Calculated results with some random noise added

approximate HSE06 run on tetragonal SnO, missing O atom finished: transition level for +2/0 relative to the VBM = -0.4 eV
approximate HSE06 run on monoclinic HfO2, magnesium at a hafnium site paired with substitutional magnesium on the hafnium sublattice (remark: Mg_Hf–Mg_Hf(-4) may not be converged) finished: binding energy (positive if they attract) (Mg_Hf(-2) + Mg_Hf(-2) → Mg_Hf–Mg_Hf(-4)) = -0.64 eV
approximate HSE06 run on c-Si, Si vacancy directly beside In on the Si sublattice finished: -1/-2 ionization level above the VBM = 0.97 eV
approximate HSE06 run on ZB InP, single In vacancy in the first coordination shell of the N_P substitutional defect (remark: the host may rearrange around N_P–v_In(+5); N_P–v_In(+3) can rearrange into a lower defect; the host may rearrange around N_P–v_In(+3); N_P–v_In can rearrange into a lower defect; at or just beyond a band edge in HSE06) finished: (+5/+3) level measured from the valence band maximum = -0.17 eV
approximate HSE06 run on monoclinic ZrO2, nearest-neighbour pair of one Ca atom in place of a host Zr atom and the H_i defect finished: binding energy (positive if they attract) (Ca_Zr(-2) + H_i(+1) → Ca_Zr–H_i(-1)) = 0.81 eV
approximate HSE06 run on bixbyite Y2O3, nearest-neighbour configuration of the V_O defect and Zr on the Y sublattice finished: defect-pair binding energy for Zr_Y(0) + v_O(0) → Zr_Y–v_O(0) = 0.81 eV
approximate HSE06 run on wurtzite GaN, vacancy on the Ga sublattice and Ca substituting for Ga side by side (remark: the host may rearrange around Ca_Ga–v_Ga(-1); Ca_Ga–v_Ga can rearrange into a lower defect) finished: distance of the -1/-3 level below the conduction band = 1.13 eV
approximate HSE06 run on cubic BAs [F-43m], one Be atom in place of a host B atom immediately neighbouring an interstitial H atom finished: pair binding energy (Be_B(-1) + H_i(-1) → Be_B–H_i(-2)) = -0.24 eV
approximate HSE06 run on Hf0.5Zr0.5O2 in hafnia's polar orthorhombic form, with Hf and Zr in alternate (001) planes, La on Zr's site next to Ti on Hf's site finished: pair binding energy (La_Zr(-1) + Ti_Hf(0) → La_Zr–Ti_Hf(-1)) = -0.11 eV
approximate HSE06 run on HfSiO4 [I41/amd], Hf monovacancy paired with substitutional Ti on the Hf site at nearest-neighbour distance finished: binding energy (positive if they attract) (Ti_Hf(0) + v_Hf(0) → Ti_Hf–v_Hf(0)) = 1.15 eV
approximate HSE06 run on hexagonal La2O3, Ge on the La sublattice adjacent to one H atom in an interstitial position (remark: the host may rearrange around Ge_La–H_i(0)) finished: charge-conserving binding energy for Ge_La(+1) + H_i(-1) → Ge_La–H_i(0) = 0.99 eV
approximate HSE06 run on WSe2, interstitial Au atoms in the +1 charge state, bulk 2H (remark: r2SCAN's barrier changed by -0.12 eV from the smaller supercell to the larger, so it may not be converged in the cell's size) finished: migration enthalpy (within the (0 0 1) plane) = 0.62 eV
approximate HSE06 run on bulk 2H-WS2, O replacing a S atom beside O in place of one S atom finished: binding energy at E_F = mid-gap = 0.43 eV
approximate HSE06 run on α-quartz SiO2 [P3221], C_Si-Li_i complex (remark: C_Si–Li_i can rearrange into a lower defect) finished: pair binding energy (C_Si(0) + Li_i(+1) → C_Si–Li_i(+1)) = -0.08 eV
approximate HSE06 run on α-quartz GeO2, Al_Ge-Si_Ge complex finished: +1/0 charge-state transition energy above the VBM = 0.48 eV
approximate HSE06 run on β-Ga2O3 [C2/m], S substituting for O paired with Li substituting for Ga at nearest-neighbour distance (remark: Li_Ga–S_O(+6) may not be converged; Li_Ga–S_O(+4) has rearranged away from the named sites) finished: transition level above valence band (+6/+4) = -0.02 eV
approximate HSE06 run on β-Si3N4, O on N's site next to P on Si's site (remark: the host may rearrange around O_N(-1)) finished: binding energy of the -2 complex = 2.12 eV
approximate HSE06 run on MgO [Fm-3m], one Al atom in place of a host Mg atom paired with substitutional Sc on the Mg site at nearest-neighbour distance finished: neutral-state association energy = 0.1 eV
approximate r2SCAN run on ZnSe [F-43m], diffusing Cl interstitials carrying total charge -1, zinc-blende finished: kinetic barrier to long-range diffusion (in all three dimensions) = 0.89 eV
approximate HSE06 run on zinc-blende SiGe, nearest-neighbor pair of an extra, interstitial fluorine atom and substitutional phosphorus on the germanium sublattice, an ordered alloy (remark: F_i can rearrange into a lower defect) finished: charge-neutral pair binding energy = 1.82 eV
approximate HSE06 run on θ-Al2O3, empty O lattice site adjacent to a single H interstitial (remark: the atom fills the vacancy) finished: location of ε(+1/-1) above the valence band edge = 5.29 eV
approximate HSE06 run on wurtzite ZnO, N occupying one O site in the first coordination shell of F substituting for O finished: energy gain upon F_O(+1) + N_O(-1) → F_O–N_O(0) = 0.37 eV
approximate HSE06 run on C [Fd-3m], Al_C-N_C pair finished: binding energy for all-neutral constituents = 5.16 eV
approximate HSE06 run on bixbyite Sc2O3, Si at a Sc site paired with a Zr_Sc substitution finished: (-1/-2) level measured from the valence band maximum = 5.63 eV
approximate HSE06 run on zinc-blende GaAs, S on As's site next to Se on As's site finished: binding energy associated with S_As(+1) + Se_As(+1) → S_As–Se_As(+2) = -0.47 eV
approximate r2SCAN run on ZrN [Fm-3m], O on interstitial sites, rock-salt finished: rate-limiting migration barrier (in all three dimensions) = 2.43 eV
approximate HSE06 run on YF3, +1 state of interstitially diffusing Li, orthorhombic finished: diffusion barrier (along [0 1 0]) = 1.66 eV
approximate HSE06 run on SnO2, mobile interstitial La in charge state +3, rutile (remark: The lowest form's or the saddle's largest moves, in the smaller cell and then in HSE06, add up to over 0.8 Å, so HSE06's value is less sure) finished: migration barrier (in all three dimensions) = 1.99 eV
approximate r2SCAN run on zinc-blende AlAs, diffusing Fe interstitials carrying total charge +1, unpaired electrons: 3 finished: activation energy for migration (in all three dimensions) = 0.92 eV
approximate HSE06 run on diamond-cubic Ge, first-neighbour pair formed by a single As atom replacing Ge and the As_Ge substitutional defect finished: charge-neutral pair binding energy = -0.56 eV
approximate HSE06 run on rhombohedral LaAlO3, nearest-neighbor pair of Mg replacing an Al atom and substitutional Mg on the Al sublattice finished: complex binding energy, Mg_Al(-1) + Mg_Al(-1) → Mg_Al–Mg_Al(-2) = -0.55 eV
approximate HSE06 run on 4H-SiC, substitutional N on the C site as a nearest neighbour of substitutional B on the Si site finished: binding energy in the neutral charge state = 3.62 eV